Compound  Space group  System  Theory  Remark  Result
Si₀.₄₅Sr₀.₄₂Ta₀.₁₃O₀.₈₇N₀.₅₁ glass  -  -  ML-DFT-r2SCAN  a learned potential made the glass  formation energy -2.4 eV/atom
orthorhombic Mn₂Rh₃Al  Cmmm  -  ML-DFT-r2SCAN  -  shear modulus 99 GPa
rhombohedral NaErSe₂(10-14) slab  R-3m  from the bulk band edges  ML-DFT-r2SCAN  4f levels left out  ionization potential 5.2 eV
hexagonal LiSb₃O₈(20-21) slab  P-62m  -  ML-DFT-r2SCAN  -  ionization potential 7.3 eV